The numbers that follow are not calculations or measurements: all are machine-learned estimates of what the specified method would give. Some random noise has been added.

What does ML-r2SCAN give for the solute segregation energy (energy with the dopant at its preferred interface site less that with it in the semiconductor) of the In_Ge substitutional defect at the interface of Ge(100) with an overlayer of IrSn (relaxed from COD 1522618) (remark: an idealized interface)? -0.85 eV.
For interstitial Pd at the boundary between Ge(100) and a film of VSi2 (CrSi2 type) (remark: an idealized interface), the interfacial segregation energy (energy at the preferred interface site, taking the semiconductor interior as zero) expected from ML-r2SCAN is -2.72 eV.
Next is a single B atom replacing Si at the interface between TaNi2Ga and Si(110) (remark: an idealized interface), where ML-r2SCAN puts the segregation energy (minimum dopant energy over interface sites minus its energy within the semiconductor) at -0.4 eV.
Turning to an interstitial Ta atom placed at the Pt3In-on-Si(110) interface (remark: an idealized interface), the ML-r2SCAN dopant segregation energy (best interface site relative to the semiconductor interior, negative if the interface is preferred) amounts to about -2.9 eV.
The ML-r2SCAN dopant segregation energy (best interface site relative to the semiconductor interior, negative if the interface is preferred) for an extra Fe atom between lattice sites located at the Ge(111)/TaSi2 (CrSi2 type) boundary (remark: an idealized interface) is -3.5 eV.
As for substitutional As on the Si site placed at the Os-on-Si(100) interface (remark: an idealized interface), the interfacial segregation energy with ML-r2SCAN comes out at -0.75 eV.
The short answer is that the ML-r2SCAN segregation energy (dopant energy at the best interface site minus that inside the semiconductor) for a single Na interstitial at the junction of CaSi (CrB type) and Si(110) (remark: an idealized interface) is about -0.1 eV.
The table lists the ML-r2SCAN segregation energy (final minus initial energy as the dopant leaves the semiconductor interior for the best interface site) for the Zn-on-Si substitution at the plane of contact between Er and Si(100) (remark: an idealized interface) as -2.1 eV.
For reference, the ML-r2SCAN interface segregation energy (lowest-energy interface site minus semiconductor bulk site) for a substitutional B atom at the interface that Si(111) forms with Ni5Ga3 (relaxed from COD 1523251) (remark: an idealized interface) is -0.1 eV.
For the minimum segregation energy (interface minus semiconductor interior, at the most favourable site) for Ag at an interstitial site at the interface of Ge(111) with an overlayer of Y (remark: an idealized interface), the ML-r2SCAN value is about -2.8 eV.
Note that the ML-r2SCAN best-site segregation energy (interface minus semiconductor interior) for the ScSn2 (relaxed from COD 2003934)/Si(110) heterointerface hosting the In-on-Si substitution (remark: an idealized interface) is -1.73 eV.
What does ML-r2SCAN give for the segregation energy of Te on a host lattice site at the Si(100) face beneath a layer of ScNi2Ga (remark: an idealized interface)? -1.2 eV.
The entry for a single Fe interstitial at the buried interface of WGe2 (MoSi2 type)-covered Si(110) (remark: an idealized interface) records the ML-r2SCAN segregation energy per atom (most stable interface position minus a position inside the semiconductor) as -2.1 eV.
If you need the interface segregation energy for the Sc_i defect in the interfacial region of TaB2/Si(111) (remark: an idealized interface), ML-r2SCAN gives -2.44 eV.
This section concerns Pd at an interstitial site at the interface that Si(100) forms with HfNi2Si2 (remark: an idealized interface), whose segregation energy (energy change on moving the dopant from inside the semiconductor to its most stable interface site) in ML-r2SCAN is -2.4 eV.
Note on a single F interstitial at the interface of Si(100) with an overlayer of LaPd3 (remark: an idealized interface): segregation energy per dopant atom with ML-r2SCAN is -1.71 eV.
